Estimates for ideal, clean interfaces

With estimated r2SCAN+rVV10, we obtain for NaYS₂(0001) (R-3m) with a ZrSe₂(0001) (P-3m1) overlayer an ideal work of separation (W_sep) of 0.36 J/m2.
Calculations on R-3m CuAlO2(01-12) on I23 Bi12GeO20(110) with estimated r2SCAN+rVV10 yield an ideal work of separation (W_sep) of 0.62 J/m2.
Calculations on ZrTe₃(001) (P2₁/m) with a PrB₆(111) (Pm-3m) overlayer with estimated r2SCAN+rVV10 yield an ideal work of separation (W_sep) of 0.54 J/m2.
With estimated r2SCAN+rVV10, we obtain for Si₃N₄(10-10) (P6₃/m) with an AgCoO₂(0001) (P6₃/mmc) overlayer an ideal work of separation (W_sep) of 1.79 J/m2.
With estimated r2SCAN+rVV10, we obtain for Fm-3m Pd(111) on Pnma Pd3B(110) an ideal work of separation (W_sep) of 3.67 J/m2.
Calculations on Fd-3m Ge(110) on P63/mmc YSF(10-10) with estimated r2SCAN+rVV10 yield an ideal work of separation (W_sep) of 0.71 J/m2.
Calculations on I4/mmm Mn2Au(001) on Fddd RuGa2(001) with estimated r2SCAN+rVV10 (remark: this method failed a lab check: work of separation) yield an ideal work of separation (W_sep) of 2.96 J/m2.
Calculations on CuInSe₂(103) (I-42d) with an Ag(111) (Fm-3m) overlayer with estimated r2SCAN+rVV10 (remark: this method failed a lab check: work of separation) yield an ideal work of separation (W_sep) of 1.24 J/m2.
Calculations on RuB₂(110) (Pmmn) with a SrMg(100) (Pm-3m) overlayer with estimated r2SCAN+rVV10 yield an ideal work of separation (W_sep) of 2.52 J/m2.
Calculations on BP(100) (F-43m) with a ThOTe(001) (P4/nmm) overlayer with estimated r2SCAN+rVV10 yield an ideal work of separation (W_sep) of 0.4 J/m2.
Calculations on Cu₂ZnSiTe₄(103) (I-42m) with a SnF₃(111) (Fm-3m) overlayer with estimated r2SCAN+rVV10 yield an ideal work of separation (W_sep) of 0.44 J/m2.
Calculations on LaSb(100) (Fm-3m) with a Co(100) (Fm-3m) overlayer with estimated r2SCAN+rVV10 yield an ideal work of separation (W_sep) of 2.18 J/m2.
Calculations on Pm-3m ErMg(100) on Fm-3m Mg2Sn(110) with estimated r2SCAN+rVV10 (remark: this method failed a lab check: work of separation) yield an ideal work of separation (W_sep) of 1.74 J/m2.
Calculations on PtSi(100) (Pnma) with a VIr₃(110) (Pm-3m) overlayer with estimated r2SCAN+rVV10 yield an ideal work of separation (W_sep) of 4.57 J/m2.
With estimated r2SCAN+rVV10, we obtain for Pnma Pt2Ge3(100) on I4/mcm Zr2Si(101) an ideal work of separation (W_sep) of 3.87 J/m2.
With estimated r2SCAN+rVV10, we obtain for CdTe(111)A (F-43m) with a MgAu(111) (Pm-3m) overlayer (remark: this method failed a lab check: work of separation) an ideal work of separation (W_sep) of 1.07 J/m2.
Calculations on CaI₂(0001) (P-3m1) with a Ti₂InN(0001) (P6₃/mmc) overlayer with estimated r2SCAN+rVV10 (remark: this method failed a lab check: work of separation) yield an ideal work of separation (W_sep) of 0.32 J/m2.
With estimated r2SCAN+rVV10, we obtain for K₂PdCl₄(001) (P4/mmm) with a NbAs(001) (I4₁md) overlayer (remark: this method failed a lab check: work of separation) an ideal work of separation (W_sep) of 1.9 J/m2.
With estimated r2SCAN+rVV10, we obtain for Fm-3m ScB12(110) on Pnnm CaCl2(010) (remark: this method failed a lab check: work of separation) an ideal work of separation (W_sep) of 1.01 J/m2.
With estimated r2SCAN+rVV10, we obtain for V₂GaC(0001) (P6₃/mmc) with a Mo₂C(010) (Pbcn) overlayer an ideal work of separation (W_sep) of 5.2 J/m2.
Calculations on P21/c MoO2(10-1) on Fm-3m Rb2Se(111) with estimated r2SCAN+rVV10 (remark: this method failed a lab check: work of separation) yield an ideal work of separation (W_sep) of 0.5 J/m2.
With estimated r2SCAN+rVV10, we obtain for AlGaAs₂(100) (P-4m2) [zincblende (110)] with a SmSF(001) (P4/nmm) overlayer an ideal work of separation (W_sep) of 0.8 J/m2.
With estimated r2SCAN+rVV10, we obtain for BaCu₂Se₂(101) (Pnma) with a Pt(100) (Fm-3m) overlayer (remark: this method failed a lab check: work of separation) an ideal work of separation (W_sep) of 2.46 J/m2.
With estimated r2SCAN+rVV10, we obtain for F-43m BeTe(111)B on P-421m BaTe3(100) an ideal work of separation (W_sep) of 0.36 J/m2.